Machine-learning estimates, not calculations

crystal & theory & remark & interface separation energy [J/m²] \\
\hline
orthorhombic Nb$_3$B$_4$ (001) on cubic CdTe (100) & surrogate r2SCAN+rVV10 & this method failed a lab check: work of separation & 2.09 \\
cubic Co (100) on cubic La (100) & surrogate r2SCAN+rVV10 & - & 3.43 \\
hexagonal Re (0001) on tetragonal ZrO$_2$ (101) & surrogate r2SCAN+rVV10 & this method failed a lab check: work of separation & 1.63 \\
tetragonal Pd$_4$S (110) on cubic AlP (100) & surrogate r2SCAN+rVV10 & this method failed a lab check: work of separation & 2.85 \\